Estimates, from a fitted model

For each compound: ML-estimated linear thermal expansion coefficient [10⁻⁶/K]; ML-estimated incompressibility [GPa]
Mn₂N₀.₅₂O₀.₁₃C₀.₂₇ is 15.5, 151
Sr₃Al₅BRu₃O₁₈ is 7.1, 108
Ta2Se3O14 is 11.3, 38.2
Sr6Er2Ti4O17 is 10.2, 147
Cu2AsFO4 (space group C2/c) is 9.6, 91
Zr₀.₉₅Ni₀.₀₅CoSb is 8.7, 136
Ga₄SiSe₄ (space group #186) is 11.0, 40.6
lanthanum dysprosium oxide is 9.3, 145
MnRh₂ is 10.0, 184
AlP3O7 is 17.1, 25.7
Lu2Se3 is 9.5, 55
Yb0.94Y0.06GaGe is 15.8, 67
Fe₂Si₂O₇ is 7.2, 125
Pr3IO8 is 10.6, 127
Eu2Dy4Ge2Ir4O21 is 5.9, 159
S₈SnZr₃ (space group #60) is 10.3, 46.2
NaGa(WO₄)₂ is 11.2, 99
Li2F is 36.5, 40.6
RuO₀.₀₅S₁.₉₅ is 7.2, 192
KVO₂(WO₃) is 12.5, 64
Y₄Sn₃Te₁₂ is 14.2, 31.6
CsDy(MoO₄)₂ is 13.8, 41.4
ZnGa₂(SeO₃)₄ is 16.4, 47.0
Si₃Bi₂O₉ is 8.8, 56
SrV₂GeO₈ is 7.5, 69
SrBa₂Bi₂ is 17.1, 25.2
PMn₂N₃ is 7.1, 169
Er3PI12 is 26.8, 13.3
Zr₀.₁Hf₁.₉InC is 7.7, 145
FeHS2 is 14.3, 39.6
Zn₂.₉₉Y₀.₀₁Sb₂ is 17.8, 51
BCa₆IO₇ is 14.1, 84